Output of a DFT surrogate for possibly hypothetical materials.

Cu3Au(100)/Pr2O2Se(0001) by ML-r2SCAN+rVV10 with HSE06 band edges (remark: this method failed a lab check; 4f levels left out) → electron barrier height 1.21 eV
Cu(111)/V2O5(001) by ML-r2SCAN+rVV10 with HSE06 band edges (remark: this method failed a lab check) → electron barrier height 0.32 eV
ZnNi2Mn3 (P4/mmm) by ML-r²SCAN → free-carrier plasma frequency 4.54 eV
Ni3CoFe4Mg8Ge8 (Pmc2_1) by ML-r²SCAN → predicted energy band gap 0.00 eV
a-(WO3)0.71(Na2O)0.29 by ML-r2SCAN+rVV10 (remark: a learned potential made the glass) → E-modulus 33.9 GPa
CaAl2/Si(110) contact by ML-r2SCAN with HSE06 band edges (remark: this method failed a lab check) → electron barrier height 0.48 eV
a-Ge39As30Te31 (at.%) by ML-r2SCAN+rVV10 (remark: a learned potential made the glass) → formation energy 0.10 eV atom⁻¹
KVP2O6 (P2/c), neutral O vacancy, O-rich by ML-r2SCAN+rVV10 → E_f 4.66 eV
Rb2Mg2(CO3)3 (Amm2) by ML-r²SCAN → static dielectric constant 6.07
tungsten containing dissolved chromium at 800 kelvin by ML-r²SCAN → GB segregation free energy -0.59 eV
Al2O3–Ca3Fe interface by ML-r²SCAN (remark: a learned potential made the glass; this method failed a lab check) → gate electrode EWF 3.29 eV
molybdenum containing dissolved hydrogen at 850 kelvin by ML-r²SCAN → GB segregation free energy -0.80 eV
Mn2SrO8 (P-3m1) by ML-HSE → ε∞ 3.47
PtIn2(110)/ZnSe(110) by ML-r2SCAN+rVV10 with HSE06 band edges (remark: this method failed a lab check) → electron barrier height 0.96 eV
a-(HfO2)0.73(MgO)0.27 by ML-r2SCAN+rVV10 (remark: a learned potential made the glass) → mass density (ρ) 8.32 g cm⁻³
PtLi2Sb (1 1 0) (F-43m) by ML-r2SCAN+rVV10 → work function 4.10 eV
ZrRuSi/BAs(001) contact by ML-r2SCAN with HSE06 band edges (remark: this method failed a lab check) → electron barrier height 1.16 eV
amorphous In71Si20Lu9 oxide by ML-r²SCAN (remark: a learned potential made the glass) → dielectric constant κ (static) 13.6
CaSiP2 (P21/c) by ML-r²SCAN → B0 58 GPa
hexagonal CdSe(10-10)/rhombohedral InSe(0001) by ML-r2SCAN+rVV10 with HSE06 band edges → valence band offset of CdSe with respect to InSe -0.21 eV
Sn2Pt5Mn (Amm2) by ML-r²SCAN → shear modulus of elasticity 52 GPa
ReNaSiO6 (1 0 1) (P-1), from the bulk band edges by ML-HSE → valence band maximum below the vacuum level 8.66 eV
Ta2OsBi2 (P4/mnc), Ta and Os on each other's sites, charge: 0 by ML-r²SCAN → E_f (close antisite pair) 1.48 eV
Sn3In3Zn8Na3S20 (P-1) by ML-r²SCAN → high-frequency dielectric constant ε∞ (r2SCAN) 5.33
2L-TaO2I by ML-r2SCAN+rVV10 (remark: this method failed a lab check) → work of adhesion (Wad) 0.275 J m⁻²
Cr/3C-SiC(001) contact by ML-r²SCAN → interfacial energy γ 2.36 J m⁻²
KH5Pt2C4SeO10 (P-1) by ML-r2SCAN+rVV10 → B0 20.3 GPa
amorphous Si71Y21Sr8 oxide by an ML model of a learned potential → mass density (ρ) 3.02 g cm⁻³
Nb2Co2Au (P4/mbm) by ML-r²SCAN → predicted energy band gap 0.00 eV
InBO3(10-11)/SrP(10-10) by ML-r2SCAN+rVV10 with HSE06 band edges → valence band offset of InBO3 with respect to SrP -3.85 eV
Al4PdLa (Cmcm) by ML-GGA-PBEsol → B0 89 GPa
Ti3YN4 (Cmmm), neutral vacant nitrogen site (VN), N-rich by ML-r²SCAN → E_f 3.15 eV